Provenance: each value below was estimated by a machine-learned model emulating the named method, and none was calculated or measured. Some random noise has been added.

If you need the binding energy (positive if they attract) (between neutral defects) for Ca on Si's site next to Co on Si's site in zinc-blende SiGe (F-43m, an ordered alloy), ML-estimated HSE06 gives about 0.3 eV.
If you need the pair binding energy (> 0 is attractive) for neutral pair from neutral constituents for interstitial F next to interstitial Mn in zinc-blende SiGe (F-43m, an ordered alloy), ML-estimated HSE06 gives 0.0 eV.
Entry for O(Si)–Fe(i) in diamond cubic Si: ML-estimated HSE06 binding energy (positive if they attract) (between neutral defects) = 1.80 eV.
If ML-estimated HSE06 is used for a cluster of one Bi and two P substituted next to a vacancy in germanium (Ge), the resulting total complex binding energy (summed formation energies of the neutral constituents minus that of the neutral cluster) is 4.7 eV.
